Compound; Space group; Functional; Predicted E_g [eV]
orthorhombic N4NiSc6; Immm; ML-r2SCAN; 0.00